{"compound": "melt-quenched amorphous Si₃₄.₃Mg₃.₈O₄₀.₈N₂₁", "method": "ML-DFT-r2SCAN", "remark": "a learned potential made the glass", "estimated E_gap (incl. tail states) [eV]": 3.62}
{"compound": "melt-quenched amorphous As-S-Sb (38 at.% S and 9 at.% Sb, balance As)", "method": "ML-r²SCAN+D3", "remark": "a learned potential made the glass", "estimated electronic gap not counting tail states [eV]": 1.60}
{"compound": "melt-quenched amorphous Se-Si-S-Sb-Ge (23 at.% Si, 16 at.% S, 14 at.% Sb and 12 at.% Ge, balance Se)", "method": "ML-r²SCAN+D3", "remark": "a learned potential made the glass", "estimated electronic gap not counting tail states [eV]": 1.67}
{"compound": "amorphous As44Al30Y26 oxynitride with 32% N", "method": "ML-DFT-r2SCAN", "remark": "a learned potential made the glass", "estimated E_gap (incl. tail states) [eV]": 2.92}
{"compound": "amorphous Si57Al43 oxynitride with 40% N", "method": "ML-DFT-r2SCAN", "remark": "a learned potential made the glass", "estimated E_gap (incl. tail states) [eV]": 3.49}
{"compound": "melt-quenched amorphous germanium magnesium titanium oxide (Ge₀.₅Mg₀.₃₂Ti₀.₁₈O₁.₆₈)", "method": "ML-DFT-r2SCAN", "remark": "a learned potential made the glass", "estimated E_gap (incl. tail states) [eV]": 3.39}
{"compound": "amorphous Sb52Se48", "method": "ML-r²SCAN+D3", "remark": "a learned potential made the glass", "estimated electronic gap not counting tail states [eV]": 1.19}
{"compound": "melt-quenched amorphous Ge₃₅.₈O₄₉.₄N₁₄.₈", "method": "ML-DFT-HSE06", "remark": "a learned potential made the glass", "estimated E_gap (incl. tail states) [eV]": 3.50}